Surrogate-model predictions for known or invented materials (not simulated directly)

According to ML-DFT-r2SCAN, YZn on BAs(001) has an interface energy of -0.75 J/m². According to ML-DFT-r2SCAN, a Ca5Au3/3C-SiC(110) Schottky junction has an interface energy of 1.80 J/m². At the ML-DFT-r2SCAN level, a HfAl3/Si(001) Schottky junction shows an interface energy of 1.12 J/m². According to ML-DFT-r2SCAN, a Nb5Si3/Ge(110) Schottky junction has an interface energy of 1.19 J/m². At the ML-DFT-r2SCAN level, a Gd/H-terminated diamond(001) Schottky junction shows an interface energy of 0.83 J/m². According to ML-DFT-r2SCAN, a Mo3Os/ZnS(110) Schottky junction has an interface energy of 1.49 J/m². At the ML-DFT-r2SCAN level, a PdCu/BAs(001) Schottky junction shows an interface energy of 0.40 J/m². At the ML-DFT-r2SCAN level, a Ti2In5/AlN(000-1) Schottky junction shows an interface energy of 1.79 J/m².